Surrogate-model predictions for possibly hypothetical materials:

Formula, Symmetry, System, Functional, Formation energy of a pair of neighbouring anti-site defects [eV]
Be6SiSn2Ge3As12, Fdd2, "Ge and Si on each other's sites, charge: 0", ML-r2SCAN, -0.11
Hf6PtC4, C2/m, "platinum–carbon anti-site defect pair, charge: 0", ML-r2SCAN, 2.68